Approximate values: calculated results with some random noise added.

The approximate HSE06 functional places the impurity transfer energy from bulk GaAs to bulk AlAs for Al- or Ga-site Fe at the AlAs-on-GaAs(001) interface (1.56×10¹⁴ atoms/cm²) at -0.02 eV.
Q: What is the approximate HSE06 with spin–orbit coupling CBO (GaSb − Hg₀.₂₅Zn₀.₇₅Te) for the interface of Zn₀.₇₅Hg₀.₂₅Te with GaSb (substrate: GaSb(110)) (remark: this method failed a lab check: barrier for electrons)? A: about 0.0 eV.
Going by approximate HSE06, the (+/-) level's depth below the conduction band minimum for F on O's site next to a vacancy of O in ZrSiO4 (I41/amd) should be about 1.2 eV.
Estimated GB segregation energy E_seg per defect for a Σ27(115) CSL boundary in copper with S substituted for the tightly packed Cu atom (approximate LDA (Quantum ESPRESSO, on a learned potential's structure)): about -0.5 eV.
For Mg_{B}–Mg_{B} in zincblende BN, the (-/2-) level relative to the valence band maximum at the approximate HSE06 level of theory is about 1.1 eV.
The table lists the approximate dielectric-dependent hybrid with spin–orbit coupling VBO (β-Al₁.₂₅In₀.₅Ga₀.₂₅O₃ − β-Al₀.₂₅Ga₁.₇₅O₃) for the interface of β-Al₁.₂₅In₀.₅Ga₀.₂₅O₃ with β-Ga₁.₇₅Al₀.₂₅O₃ (substrate: β-Al₁.₂₅In₀.₅Ga₀.₂₅O₃(010)) (remark: this method failed a lab check: barrier for holes) as about -0.2 eV.
Next is F_{O}–V_{Hf} in m-HfO₂ (remark: the host may rearrange around F_O–v_Hf(0); the host may rearrange around v_Hf(0)), where approximate HSE06 puts the pair binding energy (> 0 is attractive) for neutral defects at 4.48 eV.
For Ga_{Zr}–Ge_{Zr} in monoclinic O₂Zr (remark: the host may rearrange around Ga_Zr–Ge_Zr(+1); the host may rearrange around Ga_Zr–Ge_Zr(+2)), approximate HSE06 gives the (2+/+) level's depth below the conduction band minimum as about 4.9 eV.
Based on approximate r²SCAN+rVV10 with HSE06 band edges, the CBO (PbFI − MoTe₂) for the PbFI/MoTe₂ vdW heterojunction is estimated at about -0.57 eV.
The approximate r²SCAN+rVV10 with HSE06 band edges value of the hole Schottky barrier for the Cr₂AlC(0001)/Ca₃SnO(110) contact (remark: this method failed a lab check: a barrier's change between two metals on one substrate) is about -0.62 eV.
